Please note that all values here are machine-learned estimates of the indicated method's results, not actual calculations or measurements. Some random noise has been added.

The short answer is that the ML-predicted r2SCAN interface segregation energy (referenced to the dopant inside the semiconductor, negative if the best interface site attracts it) for Ge on the Si sublattice at the interface between Y and Si(110) (remark: an idealized interface) is -0.2 eV.
With ML-predicted r2SCAN, the relaxed interfacial work of separation for the Mo(110)/Mo-ended cubic perovskite-type SrMoO3(001) interface after the addition of 14.3 atoms of C per square nanometre (remark: not checked against measurements) is 1.36 J/m2.
If you need the work of separation (relaxed, with the impurity staying on whichever surface gives the lower energy) for the CoAl(110)-on-ZrO2(-111) (baddeleyite structure) interface carrying N impurities at 5.3e14 cm⁻² (remark: this method failed a lab check: a work of adhesion's change between two substrates), ML-predicted r2SCAN+rVV10 gives 1.3 J/m².
Turning to SiGe with an extra Pt atom between lattice sites sitting right next to Nb at an interstitial site (remark: all defects neutral), the ML-predicted HSE06 defect-defect binding energy amounts to 1.0 eV.
For substitutional N at the junction of Al (fcc) and Ge(001) (remark: an idealized interface), we find the ML-predicted r2SCAN solute segregation energy (energy with the dopant at its preferred interface site less that with it in the semiconductor) to be -3.36 eV.
The predicted pair binding energy for one Cr atom in an interstitial position as a nearest neighbour of a single Re atom replacing Sc in bixbyite Sc2O3 (remark: all defects neutral), using ML-predicted HSE06, is about 1.71 eV.
Density functional theory with ML-predicted r2SCAN+rVV10 puts the relaxed work of separation (cost per unit area of detaching the film, with the impurity on the more favourable face) for the Ru(0001)-on-delafossite-type PdCoO2(01-12) interface carrying 7.3 Cr atoms per square nanometre (remark: this method has passed no lab check, and failed one on pairs that react) at 3.32 J/m2.
The ML-predicted HSE06 prediction for the interstitial-to-cluster binding energy of Ge containing an extra W atom between lattice sites attached to the Sb2V complex (remark: all defects neutral) is 2.10 eV.
With exchange and correlation described by ML-predicted HSE06, the neutral binding energy (referenced to the two isolated neutral defects, positive if pairing is favoured) for F substituting for O directly beside a single F interstitial in fluorite CeO2 is 2.3 eV.
We consider the Nb(110)/rutile-type MgF2(101) interface with 1.0e15 Si atoms per square centimetre (remark: this method failed a lab check: a work of adhesion's change between two substrates), for which the ML-predicted r2SCAN+rVV10 work of separation after relaxation is about 0.5 J/m².
Q: What is the ML-predicted r2SCAN relaxed work of separation for Sb(0001)/Sc2O3(110) (bixbyite structure) with P at 10.3 atoms per nm² between film and substrate (remark: not checked against measurements)? A: about 0.1 J/m².
Our ML-predicted HSE06 estimate of the pairwise binding energy for the nearest-neighbour configuration of an interstitial B atom and La occupying one Si site in 4H-SiC (remark: all defects neutral) is 3.0 eV.
Going by ML-predicted r2SCAN, the interfacial work of separation for an overlayer of Sc(0001) on VB(101) (CrB structure) with 3.0 atoms/nm² of S at the buried interface (remark: not checked against measurements) should be about 3.4 J/m².
The value we adopt for the ML-predicted r2SCAN separation energy per unit area (after relaxation, impurity kept on the side that minimizes the energy) of Pb(001)/C40-type TaSi2(11-21) with 1.2e15 atoms/cm² of Cl between film and substrate (remark: not checked against measurements) is about 0.7 J/m².
The table lists the ML-predicted HSE06 pair binding strength (energy by which the neutral pair lies below its separate neutral constituents) for the Sn-on-Si substitution with an extra Ag atom between lattice sites as its nearest neighbour in SiGe (F-43m) as 0.5 eV.
In the ML-predicted r2SCAN+rVV10 description of Au(111) on Sr-ended SrHfO3(101) (orthorhombic perovskite structure) with 1.2e15 atoms/cm² of O trapped beneath the film (remark: this method failed a lab check: a work of adhesion's change between two substrates), the work of separation (relaxed, with the impurity staying on whichever surface gives the lower energy) is about 1.33 J/m².
